At the ML-r2SCAN+rVV10 with HSE06 band edges level, rock-salt LiI(100) grown on orthorhombic Zn₂SnO₄(101) [spinel (111)] shows an electron barrier from Zn₂SnO₄ into LiI of 3.28 eV.
According to ML-r2SCAN+rVV10 with HSE06 band edges, Cmc21 K2Se3(100) on I-42d CuAlTe2(110) has an electron barrier from CuAlTe₂ into K₂Se₃ of -1.37 eV.
At the ML-r2SCAN+rVV10 with HSE06 band edges level, α-Mg₃Sb₂(101̄1) grown on monoclinic Ag₂SiS₃(001) shows an electron barrier from Ag₂SiS₃ into Mg₃Sb₂ of -0.17 eV.
According to ML-r2SCAN+rVV10 with HSE06 band edges, hexagonal GaS(0001) grown on rhombohedral Ba₃W₂O₉(112̄3), lattice match 2 has an electron barrier from Ba₃W₂O₉ into GaS of -1.31 eV.
At the ML-r2SCAN+rVV10 with HSE06 band edges level, rhombohedral NaLuS₂(0001) grown on hexagonal MoO₂(0001) shows an electron barrier from MoO₂ into NaLuS₂ of 2.63 eV.
According to ML-r2SCAN+rVV10 with HSE06 band edges, cubic AlAs(110) grown on cubic GaP(110) has an electron barrier from GaP into AlAs of -0.39 eV.
According to ML-r2SCAN+rVV10 with HSE06 band edges, I4/mmm Ca4Sb2O(001) on R-3m CdCN2(01-12) has an electron barrier from CdCN₂ into Ca₄Sb₂O of -0.28 eV.
According to ML-r2SCAN+rVV10 with HSE06 band edges, Fm-3m NaI(110) on Fm-3m MnS(100) has an electron barrier from MnS into NaI of 0.43 eV.
According to ML-r2SCAN+rVV10 with HSE06 band edges, cubic SiC₂N₄(110) grown on orthorhombic MoO₃(100) has an electron barrier from MoO₃ into SiC₂N₄ of 3.86 eV.
At the ML-r2SCAN+rVV10 with HSE06 band edges level, rhombohedral Al₂O₃(011̄2) grown on orthorhombic CaB₂O₄(001) shows an electron barrier from CaB₂O₄ into Al₂O₃ of 1.39 eV.
According to ML-r2SCAN+rVV10 with HSE06 band edges, hexagonal AlN(112̄0) grown on cubic K₂PdCl₆(111) has an electron barrier from K₂PdCl₆ into AlN of 4.16 eV.
At the ML-r2SCAN+rVV10 with HSE06 band edges level, tetragonal MgF₂(100) grown on orthorhombic Ca₂Ge(100) shows an electron barrier from Ca₂Ge into MgF₂ of 0.70 eV.
At the ML-r2SCAN+rVV10 with HSE06 band edges level, tetragonal BaSrTi₂O₆(110) [perovskite (100)] grown on tetragonal Ba₂ZnN₂(001) shows an electron barrier from Ba₂ZnN₂ into BaSrTi₂O₆ of 0.25 eV.
At the ML-r2SCAN+rVV10 with HSE06 band edges level, fluorite CaF₂(111) grown on rhombohedral RbHoS₂(112̄0), lattice match 2 (remark: 4f levels left out) shows an electron barrier from RbHoS₂ into CaF₂ of 1.74 eV.
According to ML-r2SCAN+rVV10 with HSE06 band edges, cubic GeTe(110) grown on cubic BaS(100) has an electron barrier from BaS into GeTe of -0.92 eV.
At the ML-r2SCAN+rVV10 with HSE06 band edges level, P42/mnm ZnF2(100) on F-43m ZnTe(111)B shows an electron barrier from ZnTe into ZnF₂ of -0.66 eV.
At the ML-r2SCAN+rVV10 with HSE06 band edges level, hexagonal MoSe₂(0001) grown on trigonal SrSb₂O₆(101̄1) shows an electron barrier from SrSb₂O₆ into MoSe₂ of -0.31 eV.
According to ML-r2SCAN+rVV10 with HSE06 band edges, P63/mmc WS2(0001) on I4/m CsAgO(101), fit 2 has an electron barrier from CsAgO into WS₂ of -1.64 eV.
According to ML-r2SCAN+rVV10 with HSE06 band edges, rhombohedral NaInSe₂(011̄2) grown on orthorhombic Si₂N₂O(110) has an electron barrier from Si₂N₂O into NaInSe₂ of -3.93 eV.
At the ML-r2SCAN+rVV10 with HSE06 band edges level, tetragonal ZnCN₂(110) grown on triclinic In₄Sn₃O₁₂(001) shows an electron barrier from In₄Sn₃O₁₂ into ZnCN₂ of 3.46 eV.
At the ML-r2SCAN+rVV10 with HSE06 band edges level, Fm-3m NaCl(100) on Fdd2 PtF4(110) shows an electron barrier from PtF₄ into NaCl of 3.82 eV.
At the ML-r2SCAN+rVV10 with HSE06 band edges level, orthorhombic Gd₃NbO₇(100) grown on rhombohedral SbI₃(0001) (remark: 4f levels left out) shows an electron barrier from SbI₃ into Gd₃NbO₇ of 1.46 eV.
At the ML-r2SCAN+rVV10 with HSE06 band edges level, Fm-3m PbS(100) on Pmc21 InGaN2(010) [wurtzite (10-10)] shows an electron barrier from InGaN₂ into PbS of 0.00 eV.
According to ML-r2SCAN+rVV10 with HSE06 band edges, cubic KCl(100) grown on stannite Ag₂ZnSnS₄(001) has an electron barrier from Ag₂ZnSnS₄ into KCl of 2.82 eV.
According to ML-r2SCAN+rVV10 with HSE06 band edges, hexagonal CuAlO₂(112̄0) grown on hexagonal GaN(112̄0) has an electron barrier from GaN into CuAlO₂ of 0.84 eV.
According to ML-r2SCAN+rVV10 with HSE06 band edges, orthorhombic NdGaO₃(110) grown on cubic KBr(100) (remark: 4f levels left out) has an electron barrier from KBr into NdGaO₃ of -0.35 eV.
According to ML-r2SCAN+rVV10 with HSE06 band edges, rhombohedral RbNdS₂(0001) grown on tetragonal Ba₂HfS₄(001) (remark: 4f levels left out) has an electron barrier from Ba₂HfS₄ into RbNdS₂ of 2.73 eV.
At the ML-r2SCAN+rVV10 with HSE06 band edges level, tetragonal CaHCl(001) grown on pyrochlore La₂Zr₂O₇(110) shows an electron barrier from La₂Zr₂O₇ into CaHCl of -0.78 eV.
According to ML-r2SCAN+rVV10 with HSE06 band edges, hexagonal BaAgSb(101̄2) grown on trigonal BaMg₂Sb₂(0001) has an electron barrier from BaMg₂Sb₂ into BaAgSb of 0.00 eV.
At the ML-r2SCAN+rVV10 with HSE06 band edges level, Pbam Bi2Al4O9(100) on Cmc21 Si2N2O(110) shows an electron barrier from Si₂N₂O into Bi₂Al₄O₉ of -2.83 eV.
At the ML-r2SCAN+rVV10 with HSE06 band edges level, wurtzite-derived Zn₂PN₃(100) grown on rhombohedral TlBiTe₂(0001) shows an electron barrier from TlBiTe₂ into Zn₂PN₃ of 2.97 eV.
According to ML-r2SCAN+rVV10 with HSE06 band edges, cuprite Cu₂O(111) grown on cubic Tl₂PtCl₆(111) has an electron barrier from Tl₂PtCl₆ into Cu₂O of 0.85 eV.